Estimates for ideal, clean interfaces

When a PrOCl (001) [P4/nmm]/CaSnO₃ (01-12) [R-3] junction is calculated with estimated r2SCAN+rVV10, the work of separation is 0.8 J/m².

When I4/mmm Mn2Au(110) on F-43m GaAs(100) is calculated with estimated r2SCAN+rVV10 (remark: this method failed a lab check: work of separation), the work of separation is 1.66 J/m².

We ran estimated r2SCAN+rVV10 on a Cu₃Sn (100) [Pmmn]/LaMg₃ (111) [Fm-3m] junction and found that its work of separation is 2.27 J/m².

When an Al (110) [Fm-3m]/NiB (111) [Cmcm] junction is calculated with estimated r2SCAN+rVV10, the work of separation is 2.27 J/m².

When Im-3m Li(110) on Fm-3m HfO2(111) is calculated with estimated r2SCAN+rVV10 (remark: this method failed a lab check: work of separation), the work of separation is 1.22 J/m².

When the Pb (001)/V-ended V₃Si (001) interface is calculated with estimated r2SCAN+rVV10 (remark: this method has passed no lab check, and failed one on pairs that react), the work of separation is 2.03 J/m².

When R-3m LiPb(01-12) on F-43m LuNiSb(110) is calculated with estimated r2SCAN+rVV10 (remark: this method failed a lab check: work of separation), the work of separation is 1.43 J/m².

When the In (101)/SrO (110) interface is calculated with estimated r2SCAN+rVV10 (remark: this method failed a lab check: a work of adhesion's change between two substrates), the work of separation is 1.31 J/m².

We ran estimated r2SCAN+rVV10 on Pm-3m CuAu3(100) on Fm-3m MnO(100) (remark: this method failed a lab check: work of separation) and found that its work of separation is 1.28 J/m².

We ran estimated r2SCAN+rVV10 on an IrF₃ (10-14) [R-3c]/SnSe (111) [Cmcm] junction and found that its work of separation is 2.27 J/m².

We ran estimated r2SCAN+rVV10 on a Nb₃B₄ (101) [Immm]/Sc₂Si₂O₇ (110) [C2/m] junction (remark: this method failed a lab check: work of separation) and found that its work of separation is 1.69 J/m².

When a Cu₂GeTe₃ (010) [Imm2]/ZrO₂ (001) [P4₂/nmc] junction is calculated with estimated r2SCAN+rVV10 (remark: this method failed a lab check: work of separation), the work of separation is 0.32 J/m².

We ran estimated r2SCAN+rVV10 on a CoSi (100) [P2₁3]/ScRh₃ (100) [Pm-3m] junction and found that its work of separation is 4.34 J/m².

We ran estimated r2SCAN+rVV10 on a GeS (100) [Pnma]/RuGa₂ (010) [Fddd] junction and found that its work of separation is 1.18 J/m².

When a MnAs (10-11) [P6₃/mmc]/W (111) [Im-3m] junction is calculated with estimated r2SCAN+rVV10, the work of separation is 3.52 J/m².

We ran estimated r2SCAN+rVV10 on a BN (110) [F-43m]/LiAlGe (110) [F-43m] junction and found that its work of separation is 0.77 J/m².

We ran estimated r2SCAN+rVV10 on a Zr₅Si₃ (0001) [P6₃/mcm]/CoB (001) [Pnma] junction and found that its work of separation is 4.07 J/m².

We ran estimated r2SCAN+rVV10 on R-3m Pt2Te3(0001) on P42/nmc HfO2(100) (remark: this method failed a lab check: work of separation) and found that its work of separation is 0.55 J/m².

When a KNiF₃ (100) [Pm-3m]/Pb₂ZrTiO₆ (110) [I4mm] [perovskite (100)] junction is calculated with estimated r2SCAN+rVV10, the work of separation is 1.72 J/m².

We ran estimated r2SCAN+rVV10 on a TiAl₃ (001) [I4/mmm]/NaCl (110) [Fm-3m] junction (remark: this method failed a lab check: work of separation) and found that its work of separation is 0.6 J/m².

We ran estimated r2SCAN+rVV10 on a SrZn₂P₂ (10-11) [P-3m1]/AlGaN₂ (010) [Pmc2₁] [wurtzite (10-10)] junction and found that its work of separation is 1.14 J/m².

When P42/mnm MgF2(100) on R-3m TlSbTe2(0001) is calculated with estimated r2SCAN+rVV10, the work of separation is 0.22 J/m².

We ran estimated r2SCAN+rVV10 on F-43m InP(100) on Fm-3m LiF(100) and found that its work of separation is 0.36 J/m².

We ran estimated r2SCAN+rVV10 on a Ta₄N₅ (100) [I4/m]/Ti₃AlC (100) [Pm-3m] junction and found that its work of separation is 3.38 J/m².